Estimates, from a fitted model

Columns: ML-estimated band gap energy [eV]; ML-estimated maximum zone-centre phonon frequency [meV]; ML-estimated enthalpy of formation ΔH_f [eV/atom]; ML-estimated static relative permittivity
CuGa0.17In0.83Se2: 1.09, 29.0, -0.53, 12
Ca0.95Ge0.05S: 4.14, 32.4, -2.37, 11
Fe0.89Cu0.11Cr2S4: 0.98, 47.4, -0.74, 21
NaAlP2S6: 3.29, 79.2, -0.81, 8
Ga1.55Cu0.45S2.65: 2.48, 49.1, -0.87, 9
Br2F6HfPbRb2: 4.60, 60.7, -2.91, 14
Ga0.02TeSi0.98: 1.04, 47.6, -0.14, 24
BiI0.77Br0.23: 0.20, 16.6, -0.37, 27
Ag1.9Cl0.1VPO6: 2.47, 143, -1.79, 11
Ge0.15Sn0.88Te: 0.28, 10.6, -0.30, 140
SrBSi7N11: 4.88, 155, -1.28, 10
CsSr2Se3: 2.86, 21.4, -1.95, 9
WS1.6O0.4: 1.97, 76.4, -1.02, 12
Nb2Tl3AgS12 (P21/c): 1.45, 61.4, -0.54, 17
Ni0.75Cu0.25O: 2.22, 67.0, -1.15, 12
Nb6Sb3PO25: 3.57, 132, -2.42, 21
SmAgTeO: 2.01, 49.5, -1.96, 21
Tb4.6Sm0.4O10Se2Cl3: 4.37, 94.5, -2.87, 11
SmCsSnSe4: 1.97, 30.7, -1.34, 11
Cd0.1Zn0.9Se: 2.52, 28.0, -0.85, 9
KSbI3: 1.59, 21.5, -0.82, 17
NaNdGeSe4: 2.24, 35.6, -1.25, 13
Mg2ZnTe3 (Cc): 2.92, 33.5, -0.90, 8
ScMnO4: 1.78, 101, -2.53, 18
SrBe2As2: 1.36, 63.4, -0.74, 14
Cu2ScSbO6: 2.51, 94.7, -1.91, 14
DyNa2BrO5: 4.35, 94.5, -1.77, 9
Sr0.7Ca1.3ZnAs2 (Ibam): 1.36, 29.9, -1.05, 16
AgCuIn2S4: 1.54, 41.2, -0.57, 10
MnC2Hg0.24N2.76H2Cl: 3.82, 406, -0.19, 6.1
Mn1.36Cd0.64As3Cl: 1.13, 35.5, -0.45, 17
Ca0.3Mg0.7SnGeO5: 4.55, 110, -2.32, 11